## ZnGa$_{2}$TeO$_{6}$ (space group C2/c, monoclinic)
ML-r2SCAN meta-GGA results
valence-band separation E$_{v1}$ − E$_{v2}$: 0.006 eV

## MgInO(PO$_{4}$) (space group Pnnm, orthorhombic)
ML-r2SCAN+rVV10 results
valence-band separation E$_{v1}$ − E$_{v2}$: 0.002 eV

## Ca2RhTaO6 (space group P21/c)
ML-r2SCAN meta-GGA results
valence-band separation E$_{v1}$ − E$_{v2}$: 0.001 eV

## ZnSe2O7 (space group P-1)
ML-r2SCAN meta-GGA results
valence-band separation E$_{v1}$ − E$_{v2}$: 0.011 eV